Zn3Cu4(110) surface [I4/mmm]
functional: ML-r²SCAN+rVV10
work function Φ: 4.84 eV

Cs4TiO4(001) surface [P42/nmc]
functional: ML-r²SCAN
surface formation energy: 0.18 J/m2